Estimates for ideal, clean interfaces

crystal & method & remark & work of separation [J m-2] \\
\hline
R-3m GaGeTe(0001) on I222 Ag2BaSnS4(010) & estimated r2SCAN+rVV10 & - & 0.3 \\
P63/mmc Co(0001) on R-3m RbSmS2(10-14) & estimated r2SCAN+rVV10 & this method failed a lab check: work of separation & 1.4 \\